crystal	space group	method	resistivity–mean free path product along the best axis [×10⁻¹⁶ Ω m²]
CaAlZn2Pt	R-3m	ML-DFT-r2SCAN	11.1